Estimated by a model fitted to DFT

4H-SiC, interstitial C next to interstitial Cu / ML-HSE06 (remark: shallow levels aren't counted) / transition level above valence band (+2/+1): 0.68 eV
CaF2 (space group Fm-3m), interstitial Sn with charge 0, fluorite-type / ML-predicted r2SCAN / energy barrier for diffusion (excluding formation): 0.81 eV